SrY3Si4 (P-1) by ML-r2SCAN -> formation enthalpy -0.77 eV atom⁻¹
Sc2Fe2Ir (C2/m, No. 12) by ML-r2SCAN -> formation enthalpy -0.41 eV atom⁻¹
BiSbP2 (Pmc21) by ML-r²SCAN+rVV10 -> formation enthalpy 0.05 eV atom⁻¹
C4H8ClCuOS (P21/c, No. 14) by ML-r²SCAN+rVV10 -> formation enthalpy -0.30 eV atom⁻¹